Calculated results with some random noise added

Compound; Symmetry; Case; Theory; Remark; Result
beta-Ga2O3; C2/m; In on Ga's site next to interstitial O; approximate HSE; -; binding energy (positive if they attract) (Fermi level at mid-gap) -0.12 eV
HfZrO4; Pc; complex formed by a La-for-Hf substitution and a Sr-for-Hf substitution (LaHf–SrHf), alloy in an ordered configuration; approximate HSE; -; binding energy (positive if they attract) (La_Hf(0) + Sr_Hf(0) → La_Hf–Sr_Hf(0)) 0.04 eV
GaN; -; complex formed by an As-for-N substitution and a vacancy on the N sublattice (AsN–VN); approximate HSE; -; binding energy (positive if they attract) (As_N(0) + v_N(+3) → As_N–v_N(+3)) 0.22 eV
hexagonal BN; -; complex formed by an Al-for-B substitution and a C-for-N substitution (AlB–CN); approximate HSE; -; binding energy (positive if they attract) (Al_B(0) + C_N(0) → Al_B–C_N(0)) -0.15 eV
HfO2; Pca21; complex formed by a Ti-for-Hf substitution and a vacancy on the Hf sublattice (TiHf–VHf); approximate HSE; "the host may rearrange around Ti_Hf–v_Hf(0); Ti_Hf–v_Hf can rearrange into a lower defect; v_Hf(0) can rearrange into a lower defect; the host may rearrange around v_Hf(0); v_Hf can rearrange into a lower defect"; binding energy (positive if they attract) (between neutral defects) 0.69 eV
β-Si3N4; P63/m; O on N's site next to O on N's site; approximate HSE; -; binding energy (positive if they attract) (Fermi level at the valence band's top) -0.67 eV
3C-SiC; F-43m; complex formed by a B-for-C substitution and a P-for-Si substitution (BC–PSi); approximate HSE; -; binding energy (positive if they attract) (between neutral defects) 2.96 eV
InGaZnO4; P2/m; Si on Ga's site next to a vacancy of In, an ordered alloy; approximate HSE; Si_Ga–v_In can rearrange into a lower defect; binding energy (positive if they attract) (Fermi level at mid-gap) 1.04 eV
GaAs; -; complex formed by a B-for-Ga substitution and a vacancy on the Ga sublattice (BGa–VGa); approximate HSE; "B_Ga–v_Ga can rearrange into a lower defect; v_Ga can rearrange into a lower defect"; binding energy (positive if they attract) (Fermi level at mid-gap) 0.22 eV
monoclinic ZrO2; P21/c; Ca on Zr's site next to Cl on O's site; approximate HSE; -; binding energy (positive if they attract) (Ca_Zr(-2) + Cl_O(+1) → Ca_Zr–Cl_O(-1)) 1.13 eV